| formula | functional | remark | formation energy E_f [eV atom⁻¹] |
|---|---|---|---|
| a-Ga13Ge37As3Te20Se27 (at.%) | ML-r²SCAN+D3 | a learned potential made the glass | -0.13 |
| a-As37Sb29Se34 (at.%) | ML-r²SCAN+D3 | a learned potential made the glass | -0.01 |
| a-As69Te31 (at.%) | ML-r²SCAN+D3 | a learned potential made the glass | 0.12 |
| a-(Ta2O5)0.655(SiO2)0.276(La2O3)0.069 | ML-r2SCAN | a learned potential made the glass | -2.97 |
| amorphous Si54Ta37Sc9 oxynitride with 30% N | ML-r2SCAN | a learned potential made the glass | -2.33 |
| a-As68Se32 (at.%) | ML-r²SCAN+D3 | a learned potential made the glass | 0.05 |
| a-Sr0.59Si0.27Sc0.14O0.862N0.319 | ML-r2SCAN | a learned potential made the glass | -2.57 |
| a-Ge7As61Se32 (at.%) | ML-r²SCAN+D3 | a learned potential made the glass | 0.03 |